# ML estimates for real and hypothetical materials (not calculations)

ML-r²SCAN+rVV10 with HSE06 band edges predicts that monolayer α-In2Se3 (tetrahedral In down) on Ru(0001) (remark: this method failed a lab check) has a Schottky barrier height for electrons of 0.15 eV.

ML-r2SCAN meta-GGA predicts that a-HfO2 with a crystalline TaTiC2 metal gate (remark: a learned potential made the glass; this method failed a lab check) has an effective gate work function φm,eff of 4.07 eV.

ML-r²SCAN+D3 predicts that glassy Ge35Ga16Si6S43 (remark: a learned potential made the glass) has an estimated gap without tail states of 1.59 eV.

ML-HSE06 hybrid DFT gives gadolinium incorporated on the tantalum sublattice (GdTa) in Sr4Mg2Ta6O21 (P-1) (remark: further charges may be stable; 4f levels left out) an acceptor ionization energy (0/-) of 0.95 eV.